Surrogate-model predictions

According to ML-predicted r2SCAN+rVV10, fcc Cu(110)/tetragonal FePd(001) has an ideal work of separation (W<sub>sep</sub>) of 3.54 J m-2.
At the ML-predicted r2SCAN+rVV10 level, Fd-3m LiGa(111) on P-3m1 TiSe2(0001) shows an ideal work of separation (W<sub>sep</sub>) of 0.9 J m-2.
According to ML-predicted r2SCAN+rVV10, Cmcm VB(010) on P-6m2 ZrTe(10-11) has an ideal work of separation (W<sub>sep</sub>) of 3.28 J m-2.
At the ML-predicted r2SCAN+rVV10 level, tetragonal Pt<sub>2</sub>Si(100)/rhombohedral KDyS<sub>2</sub>(10-14) (remark: this method failed a lab check: work of separation) shows an ideal work of separation (W<sub>sep</sub>) of 1.06 J m-2.